We used a machine-learned model to estimate what the named method would give for every value below; these are not calculations or measurements. Some random noise has been added.

With ML-estimated r2SCAN, the relaxed separation work for the interface between Ir(001) and anti-CdI2-type Nb2C(01-11) containing N at an areal density of 2.3 nm^-2 (remark: not checked against measurements) is 3.5 J/m2.
Q: What is the ML-estimated r2SCAN+rVV10 work of separation for Mo(110) on TaN-ended Ta2N(10-11) (ε-Fe2N structure) with Si at 3.5 atoms per nm² between them (remark: this method has passed no lab check, and failed one on pairs that react)? A: about 3.49 J/m2.
The ML-estimated r2SCAN number for the relaxed film-substrate work of separation of the W(110)/monazite-type LaPO4(010) interface after the addition of 9.3 B atoms per square nanometre (remark: not checked against measurements) is 0.37 J/m².
For the relaxed separation energy per unit area for an overlayer of Rh(001) on ZrO2(100) (polar orthorhombic hafnia structure) with 0.92 ML of H at the buried interface (remark: this method failed a lab check: a work of adhesion's change between two substrates), the ML-estimated r2SCAN+rVV10 value is about 1.1 J/m2.
Here the relaxed adhesion energy (work per area to split the interface, minimized over which surface keeps the impurity) for the Nb(110)/N-ended Ta2N(-12-11) (ε-Fe2N structure) boundary decorated with 11.8 atoms/nm² of Cl (remark: not checked against measurements) is given by ML-estimated r2SCAN as 0.9 J/m².
Result for a film of Zn(0001) on Ti-ended Ti2AlC(0001) (211 MAX structure) with 1.8 N atoms per square nanometre at the interface (remark: not checked against measurements), ML-estimated r2SCAN level, interfacial work of separation (both surfaces relaxed, impurity retained by the one that binds it more strongly): about 2.6 J/m2.
